Q: What does ML-r2SCAN+rVV10 give for Lu2PSe (P63/mmc)?
A: The rigidity modulus is 65 GPa.